formula	space group	method	product of resistivity and electron mean free path along the least favourable axis [×10⁻¹⁶ Ω m²]
La5B6Cl3	C2/m, no. 12	ML-DFT-r2SCAN	161
CoNbMg	C2/m, no. 12	ML-DFT-r2SCAN	46.2
Lu3Mg3PtAu2	P-62m	ML-DFT-r2SCAN	21.7
Hf3N	R-3c	ML-DFT-r2SCAN	24.0
ZnCaSi	Pnma, no. 62	ML-DFT-r2SCAN	93
CuNi5Bi	P4/mmm	ML-DFT-r2SCAN	13.7
Hf2Nb2Al3Si4Pd3	P1	ML-DFT-r2SCAN	44.9
YRu3La2	R-3m, no. 166	ML-DFT-r2SCAN	19.3